Estimates for ideal, clean interfaces

Compound	Method	Remark	Work of separation [J/m²]
tetragonal Mo5Ge3(101)/half-Heusler ZrCoBi(110) junction	surrogate r²SCAN+rVV10	this method failed a lab check: work of separation	2.54
tetragonal TeO2(110)/monoclinic LuTaO4(010) junction	surrogate r²SCAN+rVV10	-	0.68
tetragonal NbAs(001)/cubic ZnS(110) junction	surrogate r²SCAN+rVV10	this method failed a lab check: work of separation	2.06
CsCl-type SmRh(110)/cubic antiperovskite Ca3PN(100) junction	surrogate r²SCAN+rVV10	this method failed a lab check: work of separation	1.53
P63/mmc Ru(10-10) on P63/mmc Ti3SiC2(0001)	surrogate r²SCAN+rVV10	-	5.88
Ba(110) on NbN(001) (rock salt structure)	surrogate r²SCAN+rVV10	this method has passed no lab check, and failed one on pairs that react	1.11
P4/mmm CoPt(001) on P21/m HfTe3(001)	surrogate r²SCAN+rVV10	-	1.86
tetragonal PbTiO3(100)/tetragonal Cu2CdSnS4(001) junction	surrogate r²SCAN+rVV10	-	0.84
C15 MgCu2(100)/D03 LaMg3(100) junction	surrogate r²SCAN+rVV10	-	2.22
Im-3m W(110) on I41/a BaMoO4(001)	surrogate r²SCAN+rVV10	this method failed a lab check: work of separation	1.4
hexagonal Pt2Si3(0001)/cubic Ge(100) junction	surrogate r²SCAN+rVV10	this method failed a lab check: work of separation	2.17
orthorhombic ScGe(001)/trigonal ZrSe2(0001) junction	surrogate r²SCAN+rVV10	this method failed a lab check: work of separation	0.79
corundum-structured In2O3(11−20)/K(110) interface	surrogate r²SCAN+rVV10	this method failed a lab check: a work of adhesion's change between two substrates	1.12
fcc Cu(100)/tetragonal KInTe2(110) junction	surrogate r²SCAN+rVV10	this method failed a lab check: work of separation	1.37
hexagonal Hf(0001)/hexagonal MoTe2(0001) junction	surrogate r²SCAN+rVV10	this method failed a lab check: work of separation	1.62
hexagonal YCu5(11-21)/trigonal Ta2C(0001) junction	surrogate r²SCAN+rVV10	-	4
β′-TaRu(101)/tetragonal Ba2ZnN2(001) junction	surrogate r²SCAN+rVV10	this method failed a lab check: work of separation	2.33
Pm-3m ScPt(110) on R-3c NdAlO3(10-14)	surrogate r²SCAN+rVV10	this method failed a lab check: work of separation	1.73
monoclinic CoGe(100)/tetragonal TeO2(100) junction	surrogate r²SCAN+rVV10	this method failed a lab check: work of separation	1.15
P63/mmc Mg(0001) on Cmc21 Ge2ON2(100)	surrogate r²SCAN+rVV10	this method failed a lab check: work of separation	3.06
I4/mcm Nb5Si3(101) on P63/mmc V2GaC(0001)	surrogate r²SCAN+rVV10	-	4.65
MoSi2-type TaNi2(112)/fcc Pt(111) junction	surrogate r²SCAN+rVV10	-	5.5
F-43m BeTe(111)A on Fm-3m Li3Sb(111)	surrogate r²SCAN+rVV10	-	0.86
tetragonal MoSi2(110)/cubic YMg(110) junction	surrogate r²SCAN+rVV10	-	2.78
P63/mcm Zr5Si3(10-11) on P63/mcm Sc5Ge3(10-11)	surrogate r²SCAN+rVV10	-	2.96
cubic SrSe(100)/monoclinic Ba2Bi2O5(100) junction	surrogate r²SCAN+rVV10	-	0.52
Pnma Co2Si(100) on I4/m Ti5Te4(110)	surrogate r²SCAN+rVV10	-	2.66
hexagonal Ru(0001)/rutile IrO2(101) junction	surrogate r²SCAN+rVV10	-	3.52
Fm-3m YH2(110) on P-6m2 MoC(11-20)	surrogate r²SCAN+rVV10	-	3.4
W2C(111)/Au(001) interface	surrogate r²SCAN+rVV10	this method has passed no lab check, and failed one on pairs that react	3.03
B-terminated ScB2(11−21)/Mo(110) interface	surrogate r²SCAN+rVV10	this method has passed no lab check, and failed one on pairs that react	4.9
diamond-structured C(001)/V(110) interface	surrogate r²SCAN+rVV10	this method failed its lab check	5.22